Approximate values from a learned model for materials that may not exist:

Compound  Theory  Remark  Result
GaN with a Hf0.9Be0.1O1.9 overlayer  ML-r²SCAN with hybrid band edges  a learned potential made the glass; this method failed a lab check  ΔE_c (Hf0.9Be0.1O1.9 relative to GaN) 1.9 eV
amorphous Al0.8Ca0.2O1.02N0.25 on SiGe  ML-r²SCAN with hybrid band edges  a learned potential made the glass; this method failed a lab check  ΔE_c (Al0.8Ca0.2O1.02N0.25 relative to SiGe) 1.9 eV
4H-SiC with a Tb0.7Zr0.3O1.65 overlayer  ML-r²SCAN with hybrid band edges  a learned potential made the glass; this method failed a lab check; 4f levels left out  ΔE_c (Tb0.7Zr0.3O1.65 relative to 4H-SiC) 0.1 eV
amorphous B0.6Hf0.4O1.7 on GaN  ML-r²SCAN with hybrid band edges  a learned potential made the glass; this method failed a lab check  ΔE_c (B0.6Hf0.4O1.7 relative to GaN) 3.1 eV
InAs with a Ti0.8Ga0.2O1.9 overlayer  ML-r²SCAN with hybrid band edges  a learned potential made the glass; this method failed a lab check  ΔE_c (Ti0.8Ga0.2O1.9 relative to InAs) 2.1 eV
GaAs with a La0.7Si0.3O1.65 overlayer  ML-r²SCAN with hybrid band edges  a learned potential made the glass; this method failed a lab check  ΔE_c (La0.7Si0.3O1.65 relative to GaAs) 2.5 eV
4H-SiC with a Si0.6Dy0.4O1.8 overlayer  ML-r²SCAN with hybrid band edges  a learned potential made the glass; this method failed a lab check; 4f levels left out  ΔE_c (Si0.6Dy0.4O1.8 relative to 4H-SiC) 1.9 eV
3C-SiC with a SrO overlayer  ML-r²SCAN with hybrid band edges  a learned potential made the glass; this method failed a lab check  ΔE_c (SrO relative to 3C-SiC) 1.7 eV
GaN with a Si0.7Zr0.3O2 overlayer  ML-r²SCAN with hybrid band edges  a learned potential made the glass; this method failed a lab check  ΔE_c (Si0.7Zr0.3O2 relative to GaN) 3.2 eV
4H-SiC with a Ta0.9Sc0.1O2.4 overlayer  ML-r²SCAN with hybrid band edges  a learned potential made the glass; this method failed a lab check  ΔE_c (Ta0.9Sc0.1O2.4 relative to 4H-SiC) 0.4 eV
amorphous Ti0.8Mg0.2O1.8 on 4H-SiC  ML-r²SCAN with hybrid band edges  a learned potential made the glass; this method failed a lab check  ΔE_c (Ti0.8Mg0.2O1.8 relative to 4H-SiC) -0.3 eV
4H-SiC with an Y0.9Ga0.1O1.5 overlayer  ML-r²SCAN with hybrid band edges  a learned potential made the glass; this method failed a lab check  ΔE_c (Y0.9Ga0.1O1.5 relative to 4H-SiC) -0.1 eV
GaN with a Mg0.6Y0.4O1.03N0.11 overlayer  ML-r²SCAN with hybrid band edges  a learned potential made the glass; this method failed a lab check  ΔE_c (Mg0.6Y0.4O1.03N0.11 relative to GaN) 0.9 eV
1L WSe2 with a NdO0.91N0.39 overlayer  ML-r²SCAN with hybrid band edges  a learned potential made the glass; this method failed a lab check; 4f levels left out  ΔE_c (Nd1O0.91N0.39 relative to WSe2) 1.9 eV
4H-SiC with a GaNdO3 overlayer  ML-r²SCAN with hybrid band edges  a learned potential made the glass; this method failed a lab check; 4f levels left out  ΔE_c (GaNdO3 relative to 4H-SiC) -0.1 eV
1L WS2 with an Al0.8Tm0.2O1.5 overlayer  ML-r²SCAN with hybrid band edges  a learned potential made the glass; this method failed a lab check; 4f levels left out  ΔE_c (Al0.8Tm0.2O1.5 relative to WS2) 2.1 eV
InP with an Y0.7Si0.3O1.65 overlayer  ML-r²SCAN with hybrid band edges  a learned potential made the glass; this method failed a lab check  ΔE_c (Y0.7Si0.3O1.65 relative to InP) 2.9 eV
GaN with a Sn0.7Zr0.3O2 overlayer  ML-r²SCAN with hybrid band edges  a learned potential made the glass; this method failed a lab check  ΔE_c (Sn0.7Zr0.3O2 relative to GaN) -0.5 eV
GaN with a La0.6Zr0.4O1.24N0.31 overlayer  ML-r²SCAN with hybrid band edges  a learned potential made the glass; this method failed a lab check  ΔE_c (La0.6Zr0.4O1.24N0.31 relative to GaN) 1.3 eV
SiGe with a Dy0.8Si0.2O1.6 overlayer  ML-r²SCAN with hybrid band edges  a learned potential made the glass; this method failed a lab check; 4f levels left out  ΔE_c (Dy0.8Si0.2O1.6 relative to SiGe) 2.3 eV
4H-SiC with a Ba0.6Hf0.4O1.4 overlayer  ML-r²SCAN with hybrid band edges  a learned potential made the glass; this method failed a lab check  ΔE_c (Ba0.6Hf0.4O1.4 relative to 4H-SiC) 0.2 eV
1L WSe2 with a Si2Ta2O9 overlayer  ML-r²SCAN with hybrid band edges  a learned potential made the glass; this method failed a lab check  ΔE_c (Si2Ta2O9 relative to WSe2) 0.5 eV
1L MoSe2 with a Ho0.9Ge0.1O1.55 overlayer  ML-r²SCAN with hybrid band edges  a learned potential made the glass; this method failed a lab check; 4f levels left out  ΔE_c (Ho0.9Ge0.1O1.55 relative to MoSe2) 2.8 eV
GaSb with a HfO2 overlayer  ML-r²SCAN with hybrid band edges  a learned potential made the glass; this method failed a lab check  ΔE_c (HfO2 relative to GaSb) 2.3 eV